Formula, Space group, Method, Result
copper gallium aluminum oxide (CuGaAl2O5), "Pnma, No. 62", ML-DFT (r2SCAN), predicted gap slope with log volume -5.39 eV
Y2Pd5As2, P4/mmm, ML-DFT (r2SCAN), interband ε2 (1 eV) 36.5